Machine-learning estimates, not calculations

Task: estimate the ML-predicted r²SCAN+rVV10 result for a Ba2Nb5O9(001)/NiSb(10-11) junction.
Answer: work of separation 1.44 J/m²

Task: estimate the ML-predicted r²SCAN+rVV10 result for a Ti4O5(100)/PrMg2(100) junction.
Answer: work of separation 2.32 J/m²

Task: estimate the ML-predicted r²SCAN+rVV10 result for an IrGe(011)/Ti5Al2C3(0001) junction.
Answer: work of separation 4.35 J/m²

Task: estimate the ML-predicted r²SCAN+rVV10 result for a K2PtS2(011)/4H SiC(10-10) junction.
Answer: work of separation 0.79 J/m²